Machine-learning estimates, not calculations

crystal, functional, work of separation [J/m²]
HfSi(110) [Pnma]/SrNbO₃(101) [Pnma] interface, ML-predicted r2SCAN+rVV10, 1.9
Cu₂ZnGeS₄(001) [I-42m]/Ba₂ZnO₃(001) [C2/c] interface, ML-predicted r2SCAN+rVV10, 1.1